{"compound": "amorphous YO0.91As0.39/InP stack", "method": "ML-r2SCAN with hybrid band edges", "remark": "a learned potential made the glass; this method failed a lab check", "electron barrier [eV]": 1.73}
{"compound": "Mo2RuNb", "space_group": "#129", "method": "ML-r2SCAN", "estimated band gap [eV]": 0.00}
{"compound": "CuScAs2O7(100)", "space_group": "#5", "system": "from the bulk band edges", "method": "ML-r2SCAN", "ionization potential [eV]": 5.18}
{"compound": "Zn3Sb2Se6", "space_group": "#217", "method": "ML-r2SCAN", "mean electron mass [electron masses]": 0.87}
{"compound": "MgBe4PdSe6", "space_group": "#8", "system": "temperature: 300", "method": "ML-r2SCAN", "mean lattice thermal conductivity with one isotope of each element at 300 K by the Boltzmann equation in r2SCAN [W/(m K)]": 14.1}
{"compound": "Sc3Ru", "space_group": "#62", "system": "Sc–Ru antisite pair, charge: 0", "method": "ML-r2SCAN", "energy to exchange two nearby atoms [eV]": 3.16}
{"compound": "amorphous Al2O3 with a crystalline AgIr overlayer", "method": "ML-r2SCAN", "remark": "a learned potential made the glass", "unrelaxed work of separation [J/m²]": 0.96}
{"compound": "InAlAs2 (001)/Zr5Pb3 interface", "method": "ML-r2SCAN with HSE06 band edges", "remark": "this method failed a lab check", "electron barrier [eV]": 0.42}